| compound | functional | valence offset (film less substrate) [eV] |
|---|---|---|
| LiBr(100)/SrTiO₃(110) | ML-r2SCAN+rVV10 with HSE06 band edges | 0.47 |
| SrBi₂O₄(100)/hexagonal CdSe(101̄0) | ML-r2SCAN+rVV10 with HSE06 band edges | -0.67 |
| YCrO₃(110)/B₆P(101̄1) | ML-r2SCAN+rVV10 with HSE06 band edges | -1.14 |
| rhombohedral Al₂O₃(0001)/MgPtF₆(0001) (R3̄), fit 2 | ML-r2SCAN+rVV10 with HSE06 band edges | 1.60 |
| Rb₂TeCl₆(111)/ScAlN₂(100) [wurtzite (11-20)] | ML-r2SCAN+rVV10 with HSE06 band edges | -1.73 |
| LaLuO₃(100)/NbFeSb(110) | ML-r2SCAN+rVV10 with HSE06 band edges | -3.15 |
| rhombohedral InSe(0001)/InVO₄(010) | ML-r2SCAN+rVV10 with HSE06 band edges | 3.76 |
| K₃P(0001)/cubic GaN(110) | ML-r2SCAN+rVV10 with HSE06 band edges | 2.10 |
| P-3m1 MgAl2C2(0001) on Pn-3m Cu2O(110) | ML-r2SCAN+rVV10 with HSE06 band edges | 0.68 |
| hexagonal CuI(0001)A/WSe₂(0001) | ML-r2SCAN+rVV10 with HSE06 band edges | 0.31 |
| Pnna BiNbO4(010) on R-3c IrF3(01-12) | ML-r2SCAN+rVV10 with HSE06 band edges | -0.37 |
| CuInO₂(112̄0)/CdP₂(100), fit 2 | ML-r2SCAN+rVV10 with HSE06 band edges | -0.34 |
| P21/c SrNb2O6(010) on C2/c BiVO4(010) | ML-r2SCAN+rVV10 with HSE06 band edges | -0.67 |
| P-4m2 InGaAs2(100) [zincblende (110)] on P4/nmm LaCuOS(001) | ML-r2SCAN+rVV10 with HSE06 band edges | 0.22 |
| P63mc ZnS(0001)A [4H polytype] on P3121 Se(10-10) | ML-r2SCAN+rVV10 with HSE06 band edges | -1.04 |
| TaON(100)/Ca₂Ta₂O₇(100) | ML-r2SCAN+rVV10 with HSE06 band edges | -1.04 |